Q: What does ML-DFT-HSE06 give for BaRaTmO3Cl [P4/nmm, tetragonal] (remark: 4f levels left out)?
A: The estimated band gap is 4.85 eV.